Approximate values: calculated results with some random noise added.

Entry for Nb6C5/SiGe(100) (remark: this method failed its lab check): approximate r2SCAN with HSE06 band edges n-type Schottky barrier = about 0.0 eV.
Modelling Pt7Cu/6H-SiC(0001) (remark: this method failed its lab check) with approximate r2SCAN with HSE06 band edges, one finds that the n-type Schottky barrier is 1.71 eV.
Within approximate r2SCAN+rVV10 with HSE06 band edges, the n-type Schottky barrier for Pm-3m HoRh(111)/P6_3/mmc WS2(0001) (remark: this method failed a lab check: a barrier's change between two metals on one substrate; 4f levels left out) comes to 0.78 eV.
Applied to ZrPt3/CdZnTe2(001) (remark: this method failed its lab check), approximate r2SCAN with HSE06 band edges gives the n-type Schottky barrier as 1.19 eV.
With approximate r2SCAN+rVV10 with HSE06 band edges, the n-type Schottky barrier for Al(111) deposited on anatase-type TiO2(101) is -0.5 eV.
At the approximate r2SCAN with HSE06 band edges level, the n-type Schottky barrier for TiSi2/4H-SiC(000-1) (remark: this method failed its lab check) is 1.76 eV.
The predicted n-type Schottky barrier for Ni(111) deposited on corundum-type In2O3(0001), using approximate r2SCAN+rVV10 with HSE06 band edges, is -0.58 eV.
The short answer is that the approximate r2SCAN+rVV10 with HSE06 band edges n-type Schottky barrier for Cmcm CaAg(010)/P-3m1 Nd2O2Se(0001) (remark: this method failed a lab check: a barrier's change between two metals on one substrate; 4f levels left out) is 0.51 eV.
The entry for amorphous Hf0.8Al0.2O1.9 on Ge (remark: a learned potential made the glass; this method failed its lab check) records the approximate r2SCAN with hybrid band edges conduction band offset (barrier for electrons) as about 2.85 eV.
We consider I4/mmm VNi3(001)/F-43m BN(110) (remark: this method failed a lab check: a barrier's change between two metals on one substrate), for which the approximate r2SCAN+rVV10 with HSE06 band edges n-type Schottky barrier is about 3.25 eV.
Note that the approximate r2SCAN with HSE06 band edges n-type Schottky barrier for TiAl/diamond(100) (remark: this method failed its lab check) is about 3.66 eV.
Result for P6_3/mmc Dy(10-10)/R-3m SmSI(0001) (remark: this method failed a lab check: a barrier's change between two metals on one substrate; 4f levels left out), approximate r2SCAN+rVV10 with HSE06 band edges level, n-type Schottky barrier: 0.26 eV.
Entry for Pm-3m LaZn(110)/C2/c Y2SiO5(20-1) (remark: this method failed a lab check: a barrier's change between two metals on one substrate): approximate r2SCAN+rVV10 with HSE06 band edges n-type Schottky barrier = 1.5 eV.
As for Ir(001) deposited on YAlO3(100), the n-type Schottky barrier with approximate r2SCAN+rVV10 with HSE06 band edges comes out at 3.87 eV.
With exchange and correlation described by approximate r2SCAN+rVV10 with HSE06 band edges, the n-type Schottky barrier for Cmmm Ta5B6(010) on R-3m BaTiF6(10-10) (remark: this method failed a lab check: a barrier's change between two metals on one substrate) is about 0.8 eV.
For Mo(110) on YF3(001) (β-YF3 structure), approximate r2SCAN+rVV10 with HSE06 band edges gives the n-type Schottky barrier as 3.29 eV.
